Q: What does ML-r²SCAN give for the (105) surface of Ba4GeSe2 (space group I-42d)?
A: The E_surf is 0.5 J/m².

Task: estimate the ML-r²SCAN result for Ba7I2F12 (space group P-6).
Answer: estimated electronic band gap 5.2 eV

Task: estimate the ML-r2SCAN with HSE06's shift result for amorphous Hf65Mg31Al4 oxynitride with 39% N (remark: a learned potential made the glass; this method failed a lab check).
Answer: estimated Tauc gap energy ET 3.6 eV

Q: What does ML-r2SCAN+U give for Y4MgZrNi5O14 (space group P1)?
A: The estimated electronic band gap is 3.5 eV.

Task: estimate the ML-r²SCAN result for a Ru3Lu electrode on HfSiO4 (remark: a learned potential made the glass; this method failed a lab check).
Answer: Φm,eff 4.0 eV

Task: estimate the ML-r2SCAN with HSE06 band edges result for a Si dopant on a N site in zinc-blende BN (remark: further charges may be stable).
Answer: E(0/1−) - E_VBM 3.0 eV

Q: What does ML-r²SCAN give for Au and Pd on each other's sites in CrPd6Au (space group P4/mmm) (charge: 0)?
A: The E_f (close antisite pair) is 0.0 eV.

Q: What does ML-r2SCAN+rVV10 with HSE06 band edges give for a Cd-on-Al antisite in YCdAlTe4 (space group Imma) (in the growth that favours it most) (remark: further charges may be stable)?
A: The formation energy (EF = Eg/2) is 0.4 eV.

Task: estimate the ML-HSE06 + SOC result for GaAs0.6875Sb0.3125/AlAs0.875Sb0.125 on In0.25Al0.75As(001) (remark: this method failed a lab check).
Answer: valence band offset (GaAs0.6875Sb0.3125 relative to AlAs0.875Sb0.125) 0.7 eV

Q: What does ML-HSE give for a W dopant on a Nb site in Nb2O5 (space group C2/c) (remark: further charges may be stable)?
A: The E(0/1−) - E_VBM is 3.9 eV.

Q: What does ML-HSE06 + SOC give for the interface of SiGe (3.125% Ge) with SiGe (81.25% Ge), (001) orientation, at the in-plane lattice constant of Si0.71875Ge0.28125 (remark: this method failed a lab check)?
A: The conduction band offset (Si0.1875Ge0.8125 relative to Si0.96875Ge0.03125) is 0.5 eV.

Q: What does ML-HSE give for Mn2Si3O8 (space group P4332)?
A: The estimated electronic band gap is 5.0 eV.